Machine-learning estimates, not calculations

| Crystal | Method | Remark | Work of separation W_sep [J m-2] |
|---|---|---|---|
| Ti₃AlC(111)/ZrTe₂(0001) | ML-predicted r²SCAN+rVV10 | - | 1.6 |
| CaS(100)/hexagonal CdS(101̄0) | ML-predicted r²SCAN+rVV10 | - | 0.5 |
| Mo₂C(010)/AlP(110) | ML-predicted r²SCAN+rVV10 | this method failed a lab check: work of separation | 2.8 |
| interface between Zn(0001) and NbN(001) (rock salt structure) | ML-predicted r²SCAN+rVV10 | this method has passed no lab check, and failed one on pairs that react | 1.3 |
| CrN(100)/LaFeO₃(100) | ML-predicted r²SCAN+rVV10 | - | 1.5 |
| I4/mmm MoSi2(001) on I4/mcm Hf2Ge(101) | ML-predicted r²SCAN+rVV10 | - | 3.5 |
| LaTe(100)/Li₃Sb(100) | ML-predicted r²SCAN+rVV10 | this method failed a lab check: work of separation | 1 |
| Ag₃PS₄(010)/Bi₂Se₃(0001) | ML-predicted r²SCAN+rVV10 | - | 0.3 |
| CuRhO₂(101̄4)/Rb₂O(110) | ML-predicted r²SCAN+rVV10 | - | 1.4 |
| P63/mmc Ti3Al(10-10) on Fdd2 PtF4(110) | ML-predicted r²SCAN+rVV10 | this method failed a lab check: work of separation | 7 |
| ScAl₃(110)/KH(100) | ML-predicted r²SCAN+rVV10 | this method failed a lab check: work of separation | 0.8 |
| Dy(0001)/Ba₃SnO(110) | ML-predicted r²SCAN+rVV10 | - | 1 |
| P63/mmc WS2(0001) on I4122 CdAs2(100) | ML-predicted r²SCAN+rVV10 | - | 0.4 |
| TaNi₃(001)/Fe₂O₃(0001) | ML-predicted r²SCAN+rVV10 | this method failed a lab check: work of separation | 2.4 |
| Fm-3m LiF(100) on Fm-3m RbF(100) | ML-predicted r²SCAN+rVV10 | - | 0.3 |
| Bi(011̄2)/Hf(0001) | ML-predicted r²SCAN+rVV10 | - | 2.7 |
| Ga₂Se₃(010)/CaGa₄O₇(110) | ML-predicted r²SCAN+rVV10 | - | 1.2 |
| interface between Ir(111) and WO₂(111) (tugarinovite structure) | ML-predicted r²SCAN+rVV10 | this method has passed no lab check, and failed one on pairs that react | 2.6 |
| PbBrF(001)/Ga₄GeO₈(201̄) | ML-predicted r²SCAN+rVV10 | - | 0.4 |
| Ta₂Se(001)/Os(0001) | ML-predicted r²SCAN+rVV10 | - | 1.5 |
| Pt(111)/SrCaSi(100) | ML-predicted r²SCAN+rVV10 | this method failed a lab check: work of separation | 2.4 |
| Au(100)/CuGaO₂(112̄0) | ML-predicted r²SCAN+rVV10 | this method failed a lab check: work of separation | 1.3 |
| CoAl(110)/Sc₅Ge₃(0001) | ML-predicted r²SCAN+rVV10 | - | 2.7 |
| V₆Si₅(110)/TaRu(101) | ML-predicted r²SCAN+rVV10 | - | 4.4 |